Surrogate-model predictions

{"formula": "diamond-cubic Ge", "case": "Zn_Ge substitutional defect in the first coordination shell of In occupying one Ge site", "xc": "surrogate HSE06", "remark": "shallow levels aren't counted", "(-1/-2) level measured from the valence band maximum [eV]": 0.33}
{"formula": "m-HfO2", "case": "B_Hf-N_O complex", "xc": "surrogate HSE06", "binding energy (positive if they attract) (B_Hf(-1) + N_O(+3) → B_Hf–N_O(+2)) [eV]": 3.75}
{"formula": "alpha-quartz SiO2", "case": "Cd substituting for Si next to Y on the Si site", "xc": "ML-estimated HSE06", "remark": "shallow levels aren't counted", "ε(0/-1) − E_V [eV]": 2.29}
{"formula": "bixbyite In2O3", "sg": "Ia-3", "case": "complex of Fe in place of one In atom and Mg substituting for In", "xc": "surrogate HSE06", "remark": "shallow levels aren't counted", "transition level for 0/-1 relative to the VBM [eV]": 1.18}
{"formula": "Hf0.5Zr0.5O2 in hafnia's polar orthorhombic form, with Hf and Zr in alternate (001) planes", "case": "Li on Zr's site next to interstitial K", "xc": "ML-estimated HSE06", "binding energy of the neutral pair [eV]": 5.5}
{"formula": "ZB GaAs", "case": "complex of beryllium on the gallium site and an extra, interstitial carbon atom", "xc": "ML-estimated HSE06", "binding energy (positive if they attract) (between neutral defects) [eV]": 1.22}
{"formula": "baddeleyite (ZrO2)", "case": "nearest-neighbor pair of a nitrogen interstitial and magnesium on the zirconium site", "xc": "ML-HSE06", "binding energy in the neutral charge state [eV]": 3.7}
{"formula": "4H-SiC", "case": "Ag in place of one Si atom next to C at a Si site", "xc": "ML-estimated HSE06", "remark": "shallow levels aren't counted", "0/-1 charge-state transition energy above the VBM [eV]": 1.02}